Approximate values from a learned model (not first-principles results):

We ran ML-r²SCAN+rVV10 on amorphous Lu32Te68 (at.%) (remark: a learned potential made the glass) and found that its elastic modulus (E) is 33.9 GPa.

We ran ML-r²SCAN+rVV10 on amorphous HfO2–B2O3–La2O3 (61.1 mol% HfO2, 22.9 mol% B2O3, 16 mol% La2O3) (remark: a learned potential made the glass) and found that its elastic modulus (E) is 99 GPa.

We ran ML-r²SCAN+rVV10 on amorphous Ba61Si39 oxynitride with 16% N (remark: a learned potential made the glass) and found that its elastic modulus (E) is 53 GPa.

We ran ML-r²SCAN+rVV10 on amorphous Ge30Se62Te8 (remark: a learned potential made the glass) and found that its elastic modulus (E) is 15.0 GPa.

We ran ML-r²SCAN+rVV10 on amorphous Si40Zr22Y20B18 oxynitride with 90% N (remark: a learned potential made the glass) and found that its elastic modulus (E) is 161 GPa.

When amorphous Ti32W24Co15N29 (at.%) is calculated with ML-r2SCAN meta-GGA (remark: a learned potential made the glass; the modulus is about 15% above a fully relaxed glass's), the elastic modulus (E) is 203 GPa.

When amorphous Co58Fe17Nb14Si11 (at.%) is calculated with ML-r2SCAN meta-GGA (remark: a learned potential made the glass; the modulus is about 15% above a fully relaxed glass's), the elastic modulus (E) is 164 GPa.

When amorphous Ag7Te49Se44 is calculated with ML-r²SCAN+rVV10 (remark: a learned potential made the glass), the elastic modulus (E) is 20.6 GPa.

When amorphous Si0.51Al0.49O0.9N0.57 is calculated with ML-r²SCAN+rVV10 (remark: a learned potential made the glass), the elastic modulus (E) is 167 GPa.

We ran ML-r²SCAN+rVV10 on amorphous HfO2–GeO2–La2O3 (73.8 mol% HfO2, 23.6 mol% GeO2, 2.6 mol% La2O3) (remark: a learned potential made the glass) and found that its elastic modulus (E) is 124 GPa.

When amorphous Hf48S45Zn7 oxide is calculated with ML-r²SCAN+rVV10 (remark: a learned potential made the glass), the elastic modulus (E) is 72 GPa.

When amorphous Al74Hf26 oxynitride with 79% N is calculated with ML-r²SCAN+rVV10 (remark: a learned potential made the glass), the elastic modulus (E) is 198 GPa.

We ran ML-r2SCAN meta-GGA on amorphous Co30Nb21W18B31 (at.%) (remark: a learned potential made the glass; the modulus is about 15% above a fully relaxed glass's) and found that its elastic modulus (E) is 235 GPa.

When amorphous Ge11Sb16Te73 (at.%) is calculated with ML-r²SCAN+rVV10 (remark: a learned potential made the glass), the elastic modulus (E) is 20.7 GPa.

We ran ML-r²SCAN+rVV10 on amorphous In54Sn30Zn10Si6 oxide (remark: a learned potential made the glass) and found that its elastic modulus (E) is 110 GPa.

When amorphous Bi22Te48In30 is calculated with ML-r²SCAN+rVV10 (remark: a learned potential made the glass), the elastic modulus (E) is 27.1 GPa.

When amorphous W68Zn32 is calculated with ML-r2SCAN meta-GGA (remark: a learned potential made the glass; the modulus is about 15% above a fully relaxed glass's), the elastic modulus (E) is 180 GPa.

When amorphous Hf3Si91C6 (at.%) is calculated with ML-r2SCAN meta-GGA (remark: a learned potential made the glass; the modulus is about 15% above a fully relaxed glass's), the elastic modulus (E) is 105 GPa.

We ran ML-r²SCAN+rVV10 on amorphous SiO2–MgO (80 mol% SiO2, 20 mol% MgO) (remark: a learned potential made the glass) and found that its elastic modulus (E) is 73 GPa.

When amorphous ZnO-SnO2-In2O3 (molar ratio 47.3:42.9:9.9) is calculated with ML-r²SCAN+rVV10 (remark: a learned potential made the glass), the elastic modulus (E) is 113 GPa.

We ran ML-r²SCAN+rVV10 on amorphous SnO2–In2O3–SiO2–CaO (71.4 mol% SnO2, 9.9 mol% In2O3, 9.9 mol% SiO2, 8.8 mol% CaO) (remark: a learned potential made the glass) and found that its elastic modulus (E) is 113 GPa.

When amorphous Si13Te73Se14 (at.%) is calculated with ML-r²SCAN+rVV10 (remark: a learned potential made the glass), the elastic modulus (E) is 17.1 GPa.

We ran ML-r2SCAN meta-GGA on amorphous Ni46Nb16B38 (at.%) (remark: a learned potential made the glass; the modulus is about 15% above a fully relaxed glass's) and found that its elastic modulus (E) is 196 GPa.

We ran ML-r²SCAN+rVV10 on amorphous In2O3–SnO2–Ga2O3–Al2O3 (39.8 mol% In2O3, 43.8 mol% SnO2, 11.7 mol% Ga2O3, 4.7 mol% Al2O3) (remark: a learned potential made the glass) and found that its elastic modulus (E) is 116 GPa.

When amorphous HfO2–Al2O3–Lu2O3–Sc2O3 (71 mol% HfO2, 15.5 mol% Al2O3, 9 mol% Lu2O3, 4.5 mol% Sc2O3) is calculated with ML-r²SCAN+rVV10 (remark: a learned potential made the glass), the elastic modulus (E) is 145 GPa.

We ran ML-r²SCAN+rVV10 on amorphous Sn8Ge22Te23S47 (at.%) (remark: a learned potential made the glass) and found that its elastic modulus (E) is 19.5 GPa.

We ran ML-r²SCAN+rVV10 on amorphous Hf44Al35Ti21 oxide (remark: a learned potential made the glass) and found that its elastic modulus (E) is 148 GPa.

We ran ML-r2SCAN meta-GGA on amorphous Ta50Y37Ge6B7 (at.%) (remark: a learned potential made the glass; the modulus is about 15% above a fully relaxed glass's) and found that its elastic modulus (E) is 74 GPa.

When amorphous As5Sb26Te69 (at.%) is calculated with ML-r²SCAN+rVV10 (remark: a learned potential made the glass), the elastic modulus (E) is 20.9 GPa.

When amorphous Al68Zr23Fe9 is calculated with ML-r2SCAN meta-GGA (remark: a learned potential made the glass; the modulus is about 15% above a fully relaxed glass's), the elastic modulus (E) is 116 GPa.

We ran ML-r²SCAN+rVV10 on amorphous SnO2–La2O3–WO3 (81.1 mol% SnO2, 11.1 mol% La2O3, 7.8 mol% WO3) (remark: a learned potential made the glass) and found that its elastic modulus (E) is 106 GPa.

When amorphous Zr95Ba5 oxide is calculated with ML-r²SCAN+rVV10 (remark: a learned potential made the glass), the elastic modulus (E) is 130 GPa.